Values estimated by a neural network for real and hypothetical materials (not calculations)

[ML-r2SCAN+rVV10] amorphous Si70B30 oxynitride with 58% N (remark: a learned potential made the glass): gravimetric density = 2.5 g/cm3
[ML-r2SCAN+rVV10] B₃₀.₅Ti₈.₁Si₂O₄₅.₇N₁₃.₆ glass (remark: a learned potential made the glass): gravimetric density = 2.5 g/cm3
[ML-r2SCAN+rVV10] germanium-tellurium-selenium glass (26 at.% Ge, 12 at.% Te and 62 at.% Se) (remark: a learned potential made the glass): gravimetric density = 4.3 g/cm3
[ML-r2SCAN+rVV10] amorphous La78Mn22 oxynitride with 50% N (remark: a learned potential made the glass): gravimetric density = 6.0 g/cm3
[ML-r2SCAN+rVV10] Sn₂₀.₅Ge₁₁.₄Ga₁.₇O₆₆.₄ glass (remark: a learned potential made the glass): gravimetric density = 5.8 g/cm3
[ML-r2SCAN] amorphous W64Ni22Ge14 (remark: a learned potential made the glass): gravimetric density = 15.8 g/cm3
[ML-r2SCAN+rVV10] La₂₅.₆Sn₁₂O₆₂.₄ glass (remark: a learned potential made the glass): gravimetric density = 6.3 g/cm3
[ML-r2SCAN+rVV10] amorphous La60Hf23Ge17 oxide (remark: a learned potential made the glass): gravimetric density = 6.7 g/cm3